However they are worded, all statements below give machine-learned estimates of the named method's results, not calculations or measurements. Some random noise has been added.

In the ML-predicted r2SCAN description of the NiAl(110)-on-TaN(11-20) (ε-TaN structure) interface carrying 9.6 atoms/nm² of Cl (remark: not checked against measurements), the relaxed work of separation (cost per unit area of detaching the film, with the impurity on the more favourable face) is 0.12 J/m².
This section concerns the Sr(001)/Ti-ended TiB2(0001) (aluminium diboride structure) junction incorporating S at 0.83 monolayer coverage (remark: not checked against measurements), whose interfacial work of separation (both surfaces relaxed, impurity retained by the one that binds it more strongly) in ML-predicted r2SCAN is about 1.6 J/m2.
Our ML-predicted r2SCAN estimate of the work of separation for the Cr(110)/VN(110) (rock salt structure) interface with an amount of H equivalent to 0.67 ML (remark: not checked against measurements) is about 2.49 J/m².
Based on ML-predicted r2SCAN, the film-substrate work of separation (including relaxation, with the impurity remaining on the surface where it is more stable) for Au(111) in contact with OsO2(110) (rutile structure) across an interface containing 0.50 ML of S (remark: not checked against measurements) is estimated at about 0.13 J/m2.
Evaluating the relaxed separation energy per unit area for Nb(110) on FeB-type HfSi(210) with N at a coverage of 0.43 ML between them (remark: this method has passed no lab check, and failed one on pairs that react) with ML-predicted r2SCAN+rVV10 gives 3.3 J/m2.
At the ML-predicted r2SCAN level, the interfacial work of separation (both surfaces relaxed, impurity retained by the one that binds it more strongly) for the In(101)/N-ended TaN(0001) (tungsten carbide structure) interface after the addition of S at a dose of 6.0e14 cm^-2 (remark: not checked against measurements) is 0.65 J/m².
ML-predicted r2SCAN+rVV10 | Au(111) on WO3(001) (monoclinic tungsten trioxide structure) with 1.0e15 atoms/cm² of H trapped beneath the film (remark: this method failed a lab check: a work of adhesion's change between two substrates) | impurity-modified work of separation | 0.4 J/m2
Checked the ML-predicted r2SCAN impurity-modified work of separation for Mo(110) in contact with C-ended ζ-Fe2N-type W2C(110) across an interface containing F at 1/3 monolayer coverage (remark: not checked against measurements) and got 1.79 J/m2.
The value we adopt for the ML-predicted r2SCAN relaxed separation work (lower of the values for leaving the impurity on the film or on the substrate) of the RuAl(110)-on-WB(112) (α-MoB structure) interface carrying an amount of S equivalent to 3/4 ML (remark: not checked against measurements) is 1.10 J/m².
[ML-predicted r2SCAN+rVV10] The work of separation for Re-ended ReB2(0001) (rhenium diboride structure) coated with Au(111), with 5.9 atoms of S per square nanometre at the boundary (remark: this method has passed no lab check, and failed one on pairs that react) is 0.57 J/m².
Modelling Sr(111)/N-ended ε-Fe2N-type Ta2N(-12-11) with 2.9 atoms of Zr per square nanometre between film and substrate (remark: this method has passed no lab check, and failed one on pairs that react) with ML-predicted r2SCAN+rVV10, one finds that the relaxed work of adhesion is about 1.7 J/m².
Based on ML-predicted r2SCAN+rVV10, the work of separation for the interface between Nb(110) and Ta-ended CuAl2-type Ta2B(001) containing a sheet density of 1.2e15 Zr atoms per cm² (remark: this method has passed no lab check, and failed one on pairs that react) is estimated at 3.62 J/m².
The ML-predicted r2SCAN functional places the relaxed work of separation (impurity left on the energetically preferred surface) for the interface between Rh(001) and Si3N4(0001) (β-silicon nitride structure) containing 9.0e14 N atoms per square centimetre (remark: not checked against measurements) at 1.7 J/m².
When Ta(110) on ZrO2-ended cubic perovskite-type BaZrO3(001) with Cl at 7.1 atoms per nm² where the two meet (remark: this method failed a lab check: a work of adhesion's change between two substrates) is treated with ML-predicted r2SCAN+rVV10, the relaxed separation work (lower of the values for leaving the impurity on the film or on the substrate) is about 0.5 J/m².
Entry for Sc(0001) on B-ended ZrB2(0001) (aluminium diboride structure) with C at a dose of 1.6e14 cm^-2 where the two meet (remark: this method has passed no lab check, and failed one on pairs that react): ML-predicted r2SCAN+rVV10 work of separation after relaxation = 6.31 J/m2.
[ML-predicted r2SCAN+rVV10] The separation energy per unit area (after relaxation, impurity kept on the side that minimizes the energy) for the Cr(110)/lithium niobate-type LiTaO3(10-10) interface with 2.1 atoms of C per square nanometre (remark: this method failed a lab check: a work of adhesion's change between two substrates) is 1.5 J/m².
